Formula & Method & Mass density [g/cm³] \\
\hline
non-crystalline SiO₂–Al₂O₃–La₂O₃ (85.7 mol% SiO₂, 7.4 mol% Al₂O₃, 6.9 mol% La₂O₃) & an ML model of a learned potential & 2.75 \\
non-crystalline SrO–SiO₂–La₂O₃–ZrO₂ (59.3 mol% SrO, 30.7 mol% SiO₂, 5.8 mol% La₂O₃, 4.2 mol% ZrO₂) & an ML model of a learned potential & 4.26 \\
non-crystalline Si₀.₅₂Al₀.₄₈O₁.₂₂N₀.₃₆ & an ML model of a learned potential & 2.71 \\
non-crystalline Ga₂₅Te₄₅Se₃₀ (at.%) & an ML model of a learned potential & 5.09 \\
non-crystalline SiO₂–La₂O₃–TiO₂ (89.4 mol% SiO₂, 6.4 mol% La₂O₃, 4.3 mol% TiO₂) & an ML model of a learned potential & 2.66 \\
non-crystalline Ge₁₃As₁₁Se₁₆S₆₀ (at.%) & an ML model of a learned potential & 2.78 \\
non-crystalline SiO₂–MgO (93 mol% SiO₂, 7 mol% MgO) & an ML model of a learned potential & 2.21 \\
non-crystalline Al₂O₃–Y₂O₃–Ta₂O₅–SiO₂ (36.6 mol% Al₂O₃, 31.2 mol% Y₂O₃, 10.7 mol% Ta₂O₅, 21.4 mol% SiO₂) & an ML model of a learned potential & 4.52 \\